Surrogate-model predictions

compound; space group; case; functional; result
hexagonal GaN; -; complex of an extra Ni atom between lattice sites and the Na_Ga substitutional defect at nearest-neighbour separation; surrogate HSE06; binding energy of the -2 complex 0.69 eV
CuAu-type InGaAs2; -; interstitial H atom directly beside a single Ag atom replacing In, an ordered alloy; ML-predicted HSE06; binding energy in the neutral charge state 1.26 eV
monoclinic ZrO2; -; Ca_Zr-V_Zr pair; estimated HSE06; binding energy (positive if they attract) (between neutral defects) 1.23 eV
diamond-cubic Ge; Fd-3m; Te replacing a Ge atom beside substitutional C on the Ge sublattice; estimated HSE06; binding energy (positive if they attract) (C_Ge(0) + Te_Ge(+2) + e⁻ → C_Ge–Te_Ge(+1)) 0.17 eV
wurtzite AlN; P63mc; nearest-neighbor pair of In substituting for Al and Ga at an Al site; ML-estimated HSE06; Fermi-level-dependent binding energy at mid-gap -0.01 eV
zinc-blende GaAs; -; F substituting for As paired with an In_Ga substitution; surrogate HSE06; complex binding energy with E_F at the valence band's top 0.32 eV
alpha-quartz SiO2; -; complex of boron replacing a silicon atom and an extra, interstitial beryllium atom; estimated HSE06; binding energy in the neutral charge state 4.23 eV
C; Fd-3m; Cu_i defect immediately neighbouring the S-on-C substitution; surrogate HSE06; binding energy of the pair in charge state +2 -0.42 eV
crystalline InGaZnO4, with Ga and Zn ordered in rows; -; 1NN complex of the V_O defect with substitutional Y on the Zn site; surrogate HSE06; binding energy (attraction positive) for Y_Zn(+1) + v_O(0) → Y_Zn–v_O(+1) -0.01 eV
bixbyite In2O3; -; Ca on the In site beside Ag replacing an In atom; surrogate HSE06; equilibrium binding energy at the conduction band's bottom -0.74 eV
HfO2; Pca21; Be interstitial beside N in place of one O atom; ML-estimated HSE06; stabilization energy of the pair in N_O(+1) + Be_i(+2) → N_O–Be_i(+3) 0.01 eV
bixbyite Sc2O3; -; F_O substitution paired with Li replacing a Sc atom; surrogate HSE06; binding energy at E_F = the conduction band's bottom 0.29 eV
zinc-blende InP; -; substitutional F on the P sublattice paired with F on the P site; surrogate HSE06; equilibrium binding energy at the valence band's top -0.54 eV
4H-SiC; -; P-on-Si substitution adjacent to a single Si vacancy; ML-estimated HSE06; energy gain upon P_Si(+1) + v_Si(0) → P_Si–v_Si(+1) 0.03 eV
zinc-blende ZnS; -; substitutional Nb on the Zn site and Zn occupying one S site side by side; estimated HSE06; binding energy when E_F lies at mid-gap 0.68 eV
beta-Si3N4; P63/m; C substituting for Si directly beside substitutional Mn on the Si site; estimated HSE06; binding energy (positive if they attract) (C_Si(0) + Mn_Si(0) → C_Si–Mn_Si(0)) 0.61 eV